Neural-network predictions for possibly hypothetical materials:

ML-r2SCAN+rVV10 with HSE06 band edges gives the PtTe/1L-ZrS3 contact (remark: this method failed a lab check) a Schottky barrier Φn of 0.3 eV. ML-r2SCAN+rVV10 with HSE06 band edges predicts that monolayer HfS2 on Cr(100) (remark: this method failed a lab check) has a Schottky barrier Φn of 0.6 eV. ML-r2SCAN+rVV10 with HSE06 band edges gives the HfSiS/1L-ZrNCl contact (remark: this method failed a lab check) a Schottky barrier Φn of 0.3 eV. ML-r2SCAN+rVV10 with HSE06 band edges predicts that the NiSi2(111)/1L-MoS2 contact (remark: this method failed a lab check) has a Schottky barrier Φn of 0.5 eV. ML-r2SCAN+rVV10 with HSE06 band edges gives the Nb2CS2/1L-ZrS3 contact (remark: this method failed a lab check) a Schottky barrier Φn of 1.0 eV. ML-r2SCAN+rVV10 with HSE06 band edges gives the Zr(0001)/1L-ZrS2 contact (remark: this method failed a lab check) a Schottky barrier Φn of 0.6 eV. ML-r2SCAN+rVV10 with HSE06 band edges gives the Pb(111)/1L-GaTe contact (remark: this method failed a lab check) a Schottky barrier Φn of 0.4 eV. ML-r2SCAN+rVV10 with HSE06 band edges gives monolayer MoSi2N4 on 1T-TaS2 (remark: this method failed a lab check) a Schottky barrier Φn of 1.6 eV.